Machine-learning estimates, not calculations

{"formula": "monoclinic MoO₂(010) on tetragonal FePt(101)", "xc": "ML-predicted r2SCAN+rVV10", "work of separation (WoS) [J/m2]": 1.41}
{"formula": "TiO₂(110) [P4₂/mnm] on cubic ScAuSn(110)", "xc": "ML-predicted r2SCAN+rVV10", "work of separation (WoS) [J/m2]": 1.73}
{"formula": "D0a TaNi₃(010) on rhombohedral Ca₂Pt₃O₈(0001)", "xc": "ML-predicted r2SCAN+rVV10", "remark": "this method failed a lab check: work of separation", "work of separation (WoS) [J/m2]": 3.33}
{"formula": "monoclinic Pd₇Se₂(001) on pyrochlore La₂Sn₂O₇(100)", "xc": "ML-predicted r2SCAN+rVV10", "remark": "this method failed a lab check: work of separation", "work of separation (WoS) [J/m2]": 1.75}
{"formula": "I4/mcm Ni2B(110) on Fm-3m Pt(100)", "xc": "ML-predicted r2SCAN+rVV10", "work of separation (WoS) [J/m2]": 4.35}
{"formula": "Imm2 Cu2SnTe3(010) on P6/mmm YSi2(10-10)", "xc": "ML-predicted r2SCAN+rVV10", "work of separation (WoS) [J/m2]": 0.8}
{"formula": "monoclinic MgWO₄(110) on antifluorite Na₂Te(110)", "xc": "ML-predicted r2SCAN+rVV10", "work of separation (WoS) [J/m2]": 0.99}
{"formula": "tetragonal BaHI(001) on cubic PbSe(100)", "xc": "ML-predicted r2SCAN+rVV10", "work of separation (WoS) [J/m2]": 0.21}